Machine-learning estimates for materials that may not exist (not simulated directly):

Sr$_2$CoAu$_4$Sn$_3$ (space group No. 129); ML-r2SCAN; sunlight absorbed by an opaque piece 38.0 %
Al$_4$ZnInCoGe$_2$ (space group No. 160); ML-r2SCAN; sunlight absorbed by an opaque piece 45.0 %
GeRh$_2$Ir (space group No. 123); ML-r2SCAN; sunlight absorbed by an opaque piece 37.2 %
Y$_3$AuAl (space group No. 59); ML-r2SCAN; sunlight absorbed by an opaque piece 44.0 %
Mo$_3$Ge$_2$ (space group No. 87); ML-r2SCAN; sunlight absorbed by an opaque piece 43.2 %
Rh$_3$Te$_2$ (space group No. 63); ML-r2SCAN; sunlight absorbed by an opaque piece 42.6 %
ZrTi$_2$Au$_9$ (space group No. 123); ML-r2SCAN; sunlight absorbed by an opaque piece 44.0 %
Ta$_2$Ga$_3$ (space group No. 12); ML-r2SCAN+rVV10; sunlight absorbed by an opaque piece 45.2 %
Sr$_4$Ti$_3$Al$_3$Ag$_3$ (space group No. 146); ML-r2SCAN; sunlight absorbed by an opaque piece 45.4 %
ScRuP (space group No. 189); ML-r2SCAN; sunlight absorbed by an opaque piece 48.3 %
La$_4$IrSn$_2$ (space group No. 12); ML-r2SCAN; sunlight absorbed by an opaque piece 49.8 %
MgZr4Fe6Cu (space group P2); ML-r2SCAN; sunlight absorbed by an opaque piece 39.6 %